Surrogate-model predictions

Q: What does ML-predicted HSE06 give for a nearest-neighbor pair of a Li_i interstitial and a Sr_Hf substitution in o-HfO2 (Pca21)?
A: The charge-neutral pair binding energy is 4.72 eV.

Q: What does estimated HSE06 give for one Zn atom in place of a host C atom adjacent to interstitial Ni in 4H-SiC?
A: The energy gain upon Zn_C(-2) + Ni_i(0) → Zn_C–Ni_i(-2) is 0.66 eV.